{"formula": "AgLaOS (001) with a MgAl2Se4 (0001) overlayer, fit 2", "xc": "ML-r²SCAN+rVV10 with HSE06 band edges", "ΔE_v (MgAl2Se4 relative to AgLaOS) [eV]": -1.14}
{"formula": "CaVCo2PO8", "sg": "P-4", "xc": "ML-r²SCAN+U", "remark": "without LO-TO splitting", "top zone-centre optical mode [cm^-1]": 1039}
{"formula": "LiGdMo2O8", "sg": "P2/c", "case": "temperature: 300 K", "xc": "ML-DFT-r2SCAN", "lattice thermal conductivity κ_pure of isotopically pure material [W m⁻¹ K⁻¹]": 1.54}
{"formula": "Sr2Ir2Ge(31-3)", "sg": "C2/c", "xc": "ML-DFT-r2SCAN", "E_ad of F using r²SCAN [eV]": -2.46}
{"formula": "6H-Ba3Cr2MoO9", "xc": "ML-r²SCAN and HSE06", "static dielectric constant κ": 20.5}
{"formula": "NiTe2 contact to single-layer WS2", "xc": "ML-r²SCAN+rVV10 with HSE06 band edges", "remark": "this method failed a lab check", "n-type SBH [eV]": 0.84}
{"formula": "BaMnO3", "sg": "C2221", "case": "(001) surface, from the bulk band edges", "xc": "ML-DFT-HSE06", "VBM depth below vacuum [eV]": 6.58}
{"formula": "MgHgAs8", "sg": "P2_1", "xc": "ML-r²SCAN and r²SCAN+rVV10", "static dielectric constant κ": 17.1}
{"formula": "Ba2AcZr3AsO8", "sg": "Pmma", "xc": "ML-DFT-r2SCAN", "conduction-band effective mass [m_0]": 0.50}
{"formula": "BaCaFe4Se8", "sg": "P-31m", "xc": "ML-r²SCAN+U", "conduction-band effective mass [m_0]": 5.8}
{"formula": "Cd7ZnTe8", "sg": "F-43m", "case": "N_{Te} center, optimal growth conditions for forming the defect", "xc": "ML-r²SCAN+rVV10 with HSE06 band edges", "remark": "further charges may be stable", "midgap formation energy [eV]": 2.64}
{"formula": "amorphous Sn50Ti40Si10 oxide", "xc": "ML-DFT-r2SCAN", "remark": "a learned potential made the glass", "ε(0)": 16.6}
{"formula": "AlAsSb (Sb content 87.5%)/AlGaSb (Al content 81.25%) heterostructure, pseudomorphic on InP(001)", "xc": "ML-HSE06+SOC", "remark": "this method failed a lab check", "ΔE_c (Al0.8125Ga0.1875Sb relative to AlAs0.125Sb0.875) [eV]": -0.02}
{"formula": "Mn6TiO8", "sg": "Fm-3m", "case": "(210) surface", "xc": "ML-DFT-r2SCAN", "E_surf [J/m^2]": 1.12}
{"formula": "Zr3Al3C5 (0001) covered by PdCoO2 (01-12)", "xc": "ML-r²SCAN+rVV10", "remark": "this method failed a lab check", "ideal work of separation [J/m^2]": 3.07}
{"formula": "Pmmm KAuO2(010) on Fm-3m MgO(100)", "xc": "ML-r²SCAN+rVV10", "remark": "this method failed a lab check", "ideal work of separation [J/m^2]": 0.29}